Surrogate-model predictions for materials that may not exist.

crystal, space group, method, result
Al3Y3SO10, "P3m1, no. 156", ML-r2SCAN+rVV10, cohesive energy 6.6 eV/atom
Ba2Ga2TePd4Pt2, "R3m, no. 160", ML-r2SCAN, reflectance (650 nm) 51 %